| Formula | Theory | Remark | Work of separation W$_{sep}$ [J m⁻²] |
|---|---|---|---|
| 2L-Mg$_2$PSe$_2$ | ML-r2SCAN+rVV10 | this method failed a lab check | 0.287 |